Predictions of a model fitted to DFT for real and hypothetical materials:

| formula | space group | method | ε2 at 0.75 eV excluding the intraband (Drude) term |
|---|---|---|---|
| tetragonal Zr11InBN8 | #83 | ML-r2SCAN | 49.8 |
| tetragonal Ca2NiAl4Ge2 | #139 | ML-r2SCAN | 11.0 |
| orthorhombic Mg3Zn4P3IrPt | #71 | ML-r2SCAN | 14.6 |
| cubic K2TlAgI6 | #225 | ML-r2SCAN+rVV10 | 6.3 |
| monoclinic ZnAu4 | #12 | ML-r2SCAN | 35.7 |
| LaTaNiP | P21/m | ML-r2SCAN | 35.8 |
| tetragonal Sc2YIr4In | #123 | ML-r2SCAN | 78 |
| monoclinic Na6AuCu | #12 | ML-r2SCAN | 41.8 |
| rhombohedral AuZrPtGa3 | #160 | ML-r2SCAN | 30.8 |
| Sr2LaGa9Pd6 | P6/mmm | ML-r2SCAN | 53 |
| orthorhombic Nb9Al2CrFe2 | #73 | ML-r2SCAN | 71 |
| orthorhombic YPt5Ge2 | #71 | ML-r2SCAN | 41.1 |
| Y2Ni3AlSi4 | P-4m2 | ML-r2SCAN | 28.0 |
| monoclinic Ni2TeIr2Rh2Se | #12 | ML-r2SCAN | 48.0 |
| monoclinic Ga10Cu5Ag8Ir3Pd4 | #8 | ML-r2SCAN | 64 |
| cubic Li4HgBi3 | #225 | ML-r2SCAN+rVV10 | 24.6 |